Machine-learning estimates, not calculations

Calculations on a N–Nb defect pair (Nᵢ–Nb(Hf)) in hafnium(IV) oxide (space group Pca2₁) with ML-DFT-HSE06 yield a pair binding energy for Nb(Hf)¹⁺ + Nᵢ³⁺ ⇌ (Nb(Hf)-Nᵢ)⁴⁺ (positive means attraction) of 0.17 eV.

With ML-predicted DFT-HSE06, we obtain for a P–Ge defect pair (P(Zn)–Ge(Zn)) in zinc telluride (space group F4̄3m) a pair binding energy for E_F = E_v + E_g/2 (positive means attraction) of 0.3 eV.

Calculations on a vacancy of Ga next to interstitial C in wurtzite GaN (space group P63mc) with ML-predicted DFT-HSE06 yield a pair binding energy for n-type limit, E_F = E_c (positive means attraction) of 2.64 eV.

With estimated DFT-HSE06, we obtain for a Co–Sn defect pair (Coᵢ–Sn(Zn)) in zinc-blende ZnSe (space group F4̄3m) a pair binding energy for Sn(Zn)⁰ + Coᵢ¹⁺ ⇌ (Sn(Zn)-Coᵢ)¹⁺ (positive means attraction) of 0.35 eV.

Calculations on a Li–P defect pair (Liᵢ–P(Zn)) in zincite (zinc monoxide) with ML-DFT-HSE06 yield a pair binding energy for P(Zn)¹⁺ + Liᵢ¹⁺ ⇌ (P(Zn)-Liᵢ)²⁺ (positive means attraction) of -0.33 eV.

Calculations on Mo on Y's site next to Zn on Y's site in cubic Y2O3 (space group Ia-3) with ML-estimated DFT-HSE06 yield a pair binding energy for Mo(Y)³⁺ + Zn(Y)⁰ ⇌ (Mo(Y)-Zn(Y))³⁺ (positive means attraction) of 0.61 eV.

Calculations on a N–Mn defect pair (Nᵢ–Mn(Ga)) in zinc-blende gallium monoarsenide with surrogate DFT-HSE06 yield a pair binding energy for Mn(Ga)⁰ + Nᵢ⁰ ⇌ (Mn(Ga)-Nᵢ)⁰ (positive means attraction) of 0.86 eV.

With ML-predicted DFT-HSE06, we obtain for a Re–In defect pair (Re(Si)–In(Si)) in β-trisilicon tetranitride a pair binding energy for n-type limit, E_F = E_c (positive means attraction) of -1.07 eV.

With estimated DFT-HSE06, we obtain for a vacancy of Al next to interstitial Cu in α-Al2O3 (space group R-3c) a pair binding energy for Vac(Al)¹⁻ + Cuᵢ²⁺ ⇌ (Vac(Al)-Cuᵢ)¹⁺ (positive means attraction) of 3.64 eV.

Calculations on Te on Si's site next to interstitial Fe in diamond cubic Si (space group Fd-3m) with surrogate DFT-HSE06 yield a pair binding energy for Te(Si)²⁺ + Feᵢ⁰ ⇌ (Te(Si)-Feᵢ)²⁺ (positive means attraction) of 0.13 eV.

Calculations on a vacancy of P next to interstitial Li in zinc-blende InP (space group F-43m) with estimated DFT-HSE06 yield a pair binding energy for neutral defects (positive means attraction) of 1.06 eV.

Calculations on a Cu–B defect pair (Cuᵢ–B(Ca)) in cubic calcium difluoride with ML-DFT-HSE06 yield a pair binding energy for neutral defects (positive means attraction) of 3.38 eV.